Estimates for ideal, clean interfaces

- I4/mmm In(001)/Cmcm FeAl6(100): ML-r²SCAN+rVV10 work of separation 1.3 J/m²